# Neural-network predictions (not first-principles results)

[ML-r2SCAN+rVV10, without spin-orbit coupling, over all directions] SbS (C2/c): electron effective mass = 0.4 m_e
[ML-r2SCAN+rVV10] amorphous 58.7In2O3–19ZnO–15.9SnO2–6.3HfO2 (mol%) (remark: a learned potential made the glass): density = 6.9 g/cm³